Surrogate-model predictions

Task: estimate the ML-predicted HSE06 result for a nearest-neighbor pair of silicon at a tin site and germanium in place of one tin atom in rutile SnO2.
Answer: binding energy in the neutral charge state 0.06 eV

Q: What does estimated HSE06 give for an interstitial F atom adjacent to one Mn atom in place of a host Ge atom in quartz-type GeO2?
A: The reaction energy gain for Mn_Ge(+1) + F_i(0) → Mn_Ge–F_i(+1) is 0.68 eV.

Q: What does ML-estimated HSE06 give for a complex of the Nb-on-Hf substitution and one Nb atom in place of a host Hf atom at nearest-neighbour separation in monoclinic HfO2 (P21/c)?
A: The neutral complex dissociation energy is 0.13 eV.

Q: What does surrogate HSE06 give for the nearest-neighbour pair of substitutional Si on the La site and one Se atom in place of a host O atom in hexagonal La2O3 (remark: shallow levels aren't counted)?
A: The transition level above valence band (+7/+5) is 0.57 eV.

Task: estimate the ML-predicted HSE06 result for As on N's site next to interstitial Fe in wurtzite AlN (remark: shallow levels aren't counted).
Answer: transition level above valence band (+1/0) 3.46 eV

Task: estimate the ML-HSE06 result for a complex of an Al vacancy and interstitial Be in rhombohedral LaAlO3.
Answer: binding energy of the pair in charge state +3 1.65 eV

Q: What does ML-predicted HSE06 give for the Te_O-V_O pair [+2] in tetragonal SrTiO3?
A: The kinetic barrier to long-range diffusion is 2.22 eV.

Q: What does ML-estimated HSE06 give for C substituting for O immediately neighbouring one P atom in place of a host Ga atom in β-Ga2O3?
A: The equilibrium binding energy at the host's own trapped hole's level is -1.67 eV.

Q: What does ML-HSE06 give for a complex of Sb substituting for Si and a Co_i interstitial in SiGe, ordered as zinc blende (the real alloy is random) (remark: shallow levels aren't counted)?
A: The transition level above valence band (+2/+1) is 0.67 eV.

Q: What does estimated HSE06 give for the Be_C-Be_C pair in C (Fd-3m) (remark: shallow levels aren't counted)?
A: The -2/-3 charge-state transition energy above the VBM is 4.95 eV.

Task: estimate the ML-predicted HSE06 result for the first-neighbour pair formed by one Fe atom in place of a host Zn atom and C occupying one O site in wurtzite ZnO.
Answer: binding energy of the +2 complex 0.92 eV

Q: What does surrogate HSE06 give for the 1NN complex of a single Zn atom replacing Si with an interstitial F atom in alpha-quartz SiO2 (P3221)?
A: The fixed-charge binding energy for Zn_Si(0) + F_i(0) → Zn_Si–F_i(0) is 1.4 eV.

Task: estimate the estimated HSE06 result for Bi_int [+1] in InGaAs2 (P-4m2) (ordered zinc-blende).
Answer: rate-limiting migration barrier 0.83 eV

Task: estimate the ML-HSE06 result for a Sr_Cu substitution beside a Cl_O substitution in cuprite Cu2O.
Answer: binding energy of the neutral pair 1.72 eV

Q: What does ML-estimated HSE06 give for substitutional Hf on the Al site next to the B_Al substitutional defect in α-Al2O3 (remark: shallow levels aren't counted)?
A: The transition level above valence band (-1/-2) is 7.37 eV.

Q: What does ML-predicted HSE06 give for a vacancy of O next to a vacancy of O in HfSiO4 (I41/amd)?
A: The binding energy, neutral complex from neutral partners is 0.29 eV.

Q: What does ML-predicted HSE06 give for the first-neighbour pair formed by an interstitial N atom and a single Li atom replacing Ga in wurtzite GaN (P63mc)?
A: The binding energy (positive if they attract) (between neutral defects) is 4.07 eV.

Q: What does ML-estimated HSE06 give for a complex of substitutional silver on the silicon sublattice and carbon at a silicon site in silicon (remark: shallow levels aren't counted)?
A: The transition level above valence band (+1/0) is 0.11 eV.

Task: estimate the surrogate r2SCAN result for vacancy-assisted Re on Ir sites (with V_Ir) in fcc Ir.
Answer: migration barrier 2.54 eV

Q: What does ML-r2SCAN give for Hf in interstitial configuration in charge state +3 in ZrO2 (monoclinic)?
A: The hopping barrier for long-range diffusion is 2.36 eV.

Task: estimate the ML-HSE06 result for Re on Mg's site next to interstitial Ni in MgO (Fm-3m).
Answer: binding energy (positive if they attract) (Re_Mg(-1) + Ni_i(0) → Re_Mg–Ni_i(-1)) 0.97 eV

Q: What does surrogate HSE06 give for substitutional La on the Ca site and one Co atom in an interstitial position side by side in CaF2 (Fm-3m)?
A: The neutral-state association energy is 1.58 eV.

Task: estimate the surrogate HSE06 result for boron on the hafnium site paired with gallium in place of one hafnium atom in Hf0.5Zr0.5O2 in hafnia's polar orthorhombic form, with Hf and Zr in alternate (001) planes (remark: shallow levels aren't counted).
Answer: ε(+1/0) − E_V 0.76 eV

Q: What does surrogate HSE06 give for vacancy-mediated K diffusion in In2O3 (Ia-3) (bixbyite, on In's site, paired with a vacancy of In, charge -5)?
A: The kinetic barrier to long-range diffusion is 2.16 eV.